Estimates for ideal, clean interfaces

1. Cmcm ZrSi(010) on P63/mmc Ti(10-11): ML-predicted r2SCAN+rVV10 work of separation 4.16 J/m²
2. orthorhombic FeAl3Si2(100)/rock-salt ErAs(100) stack: ML-predicted r2SCAN+rVV10 work of separation 1.3 J/m²
3. I-4 Zr3Te(100) on P63/mmc Zr(0001): ML-predicted r2SCAN+rVV10 work of separation 2.9 J/m²
4. F-43m AlAs(110) on P-3m1 Ba5Ta4O15(0001): ML-predicted r2SCAN+rVV10 work of separation 0.34 J/m²
5. tetragonal Ni3P(100)/hexagonal Zr5Al3C(10-11) stack: ML-predicted r2SCAN+rVV10 work of separation 4.38 J/m²
6. rhombohedral MoB2-structured MoB2(01−12)–Os(0001) interface: ML-predicted r2SCAN+rVV10 (remark: this method has passed no lab check, and failed one on pairs that react) work of separation 4.07 J/m²
7. tetragonal NbAs(001)/rhombohedral NiCl2(0001) stack: ML-predicted r2SCAN+rVV10 (remark: this method failed a lab check: work of separation) work of separation 0.77 J/m²
8. fcc Th(111)/cubic MgPd(110) stack: ML-predicted r2SCAN+rVV10 work of separation 2.41 J/m²
9. cubic HfW2(111)/orthorhombic PtF4(010) stack: ML-predicted r2SCAN+rVV10 (remark: this method failed a lab check: work of separation) work of separation 7.88 J/m²
10. Pnma IrSi(101) on Fm-3m YH2(111): ML-predicted r2SCAN+rVV10 work of separation 2.35 J/m²
11. rhombohedral LiPb(10-11)/B2 HoMg(100) stack: ML-predicted r2SCAN+rVV10 work of separation 1.97 J/m²
12. tetragonal PdHg(101)/fluorite-type NiSi2(111) stack: ML-predicted r2SCAN+rVV10 work of separation 2.2 J/m²
13. fluorite-type PrH2(110)/cubic Gd2O3(110) stack: ML-predicted r2SCAN+rVV10 (remark: this method failed a lab check: work of separation) work of separation 1.86 J/m²
14. tetragonal AlGaAs2(001) [zincblende (100)]/cubic Si(110) stack: ML-predicted r2SCAN+rVV10 work of separation 1.72 J/m²
15. Cmcm ZrSi2(021) on Fm-3m NaCl(110): ML-predicted r2SCAN+rVV10 (remark: this method failed a lab check: work of separation) work of separation 0.36 J/m²
16. hexagonal Ru(10-10)/δ-UO3(100) stack: ML-predicted r2SCAN+rVV10 (remark: this method failed a lab check: work of separation) work of separation 1.82 J/m²
17. cubic ScAuSn(100)/cubic LuNiSb(110) stack: ML-predicted r2SCAN+rVV10 work of separation 1.87 J/m²
18. Pnma HfSi(110) on Pm-3m LaZn(110): ML-predicted r2SCAN+rVV10 work of separation 2.44 J/m²
19. hexagonal Ru(10-10)/hexagonal V2AlC(0001) stack: ML-predicted r2SCAN+rVV10 work of separation 6 J/m²
20. hexagonal V2AlC(0001)/chalcopyrite CuBS2(101) stack: ML-predicted r2SCAN+rVV10 (remark: this method failed a lab check: work of separation) work of separation 3.14 J/m²
21. orthorhombic IrGe(011)/rhombohedral ZnSnF6(01-12) stack: ML-predicted r2SCAN+rVV10 (remark: this method failed a lab check: work of separation) work of separation 0.53 J/m²
22. cubic LaSe(100)/tetragonal BaNb4O6(001) stack: ML-predicted r2SCAN+rVV10 work of separation 2.23 J/m²
23. Cmcm NiB(010) on Pm-3m PdCu3(100): ML-predicted r2SCAN+rVV10 work of separation 3.15 J/m²
24. R-3c LaCuO3(10-14) on I4/mmm Hf3Te2(001): ML-predicted r2SCAN+rVV10 work of separation 1.37 J/m²
25. tetragonal NiF2(100)/TiO2(100) [P42/mnm] stack: ML-predicted r2SCAN+rVV10 work of separation 2.18 J/m²
26. cubic SrMg(100)/tetragonal CaHCl(001) stack: ML-predicted r2SCAN+rVV10 (remark: this method failed a lab check: work of separation) work of separation 0.23 J/m²
27. R-3 Mo3Te4(10-11) on Pnma Nb2C(100): ML-predicted r2SCAN+rVV10 work of separation 2.32 J/m²
28. trigonal SrMg2As2(0001)/cubic NaF(100) stack: ML-predicted r2SCAN+rVV10 work of separation 0.53 J/m²
29. B-terminated aluminium diboride-structured AlB2(0001)–Ag(001) interface: ML-predicted r2SCAN+rVV10 (remark: this method has passed no lab check, and failed one on pairs that react) work of separation 2.05 J/m²
30. P21/c La2SiO5(10-1) on Pnma Sr3GeO(100): ML-predicted r2SCAN+rVV10 work of separation 0.89 J/m²
31. Pm-3m Pd3Sn(111) on I4/mmm TiGa3(101): ML-predicted r2SCAN+rVV10 work of separation 2.89 J/m²
32. MnP-structured PdSi(111)–V(110) interface: ML-predicted r2SCAN+rVV10 (remark: this method has passed no lab check, and failed one on pairs that react) work of separation 4.11 J/m²